Surrogate-model predictions

Compound & Functional & Work per unit area to separate the interface into two free surfaces [J m⁻²] \\
\hline
HfGe$_{2}$(001) [Cmcm]/PdGe(011) [Pnma] stack & ML-predicted r2SCAN+rVV10 & 1.82 \\
Mo$_{5}$Ge$_{3}$(100) [I4/mcm]/Li(100) [Im-3m] stack & ML-predicted r2SCAN+rVV10 & 2.08 \\